AgCdTeI [Pmma] by ML-HSE06 hybrid DFT => predicted VBM–CBM gap 2.08 eV
KLiZnP2O7 [C222_1] by ML-HSE06 hybrid DFT => predicted VBM–CBM gap 6.43 eV
NiPS3F [R-3] by ML-DD-r²SCANH => predicted VBM–CBM gap 2.92 eV
BaCa2O3 [P-3m1] by ML-HSE06 hybrid DFT => predicted VBM–CBM gap 3.92 eV
Li2BaCeH8 [I-4] by ML-HSE06 hybrid DFT => predicted VBM–CBM gap 2.50 eV
MnInSc2O6 [P-1] by ML-HSE06 hybrid DFT => predicted VBM–CBM gap 3.16 eV
CsLi2O3 [Immm] by ML-HSE06 hybrid DFT => predicted VBM–CBM gap 3.46 eV
Bi2ScGaO [P4/mmm] by ML-HSE06 hybrid DFT => predicted VBM–CBM gap 0.00 eV
KSbO(OH)4 [P-1] by ML-HSE06 hybrid DFT => predicted VBM–CBM gap 5.25 eV
AlInW2O8 [P2/c] by ML-HSE06 hybrid DFT => predicted VBM–CBM gap 2.59 eV
La2SiBr2 [Fmmm] by ML-HSE06 hybrid DFT => predicted VBM–CBM gap 0.33 eV
BaCdSe2 [I-42d] by ML-DD-r²SCANH with spin-orbit coupling => predicted VBM–CBM gap 2.57 eV
MnCoPt6 [P4/mmm] by ML-HSE06 hybrid DFT => predicted VBM–CBM gap 0.00 eV
AgIn3S5 [C2/m] by ML-HSE06 hybrid DFT => predicted VBM–CBM gap 1.14 eV
Ba5Sr15Ti8O36 [P1] by ML-HSE06 hybrid DFT => predicted VBM–CBM gap 4.54 eV
AgSiF5 [C2/c] by ML-HSE06 hybrid DFT => predicted VBM–CBM gap 5.17 eV
BaNb3InGe3Ir3 [I4/mmm] by ML-HSE06 hybrid DFT => predicted VBM–CBM gap 0.00 eV
KScHBP2O9 [P-1] by ML-HSE06 hybrid DFT => predicted VBM–CBM gap 7.21 eV
Ba2MgTeS2 [Pnma] by ML-HSE06+D3 => predicted VBM–CBM gap 2.49 eV
LaPtSi [P63/mmc] by ML-HSE06 hybrid DFT => predicted VBM–CBM gap 0.00 eV
ZrTaIr2SnSb [P-4m2] by ML-HSE06 hybrid DFT => predicted VBM–CBM gap 1.40 eV
MgGaS2Cl [R3m] by ML-HSE06 hybrid DFT => predicted VBM–CBM gap 2.87 eV
SbTeSe [P-1] by ML-HSE06 hybrid DFT => predicted VBM–CBM gap 0.52 eV
Y4Ga4O10NF [Pm] by ML-HSE06 hybrid DFT => predicted VBM–CBM gap 4.18 eV